Within ML-r2SCAN with HSE06 band edges, Al incorporated on the Si sublattice (Al_Si) in tetragonal GeSiO₄ (No. 141) (remark: further charges may be stable) is found to have a transition level ε(0/−1) measured from the VBM of 1.59 eV.
monoclinic LiMg₇Sn₃VO₁₆ (No. 3) was studied in ML-r2SCAN meta-GGA, where its heat of formation equals -2.51 eV atom⁻¹.
Within ML-r2SCAN+U, monoclinic Cr₂Ge₂O₇ (No. 12) is found to have a shear elastic modulus of 74 GPa.
The (101̄7) facet of rhombohedral La₂FeAu₃ (No. 166) was studied in ML-r2SCAN meta-GGA, where its WF equals 3.03 eV.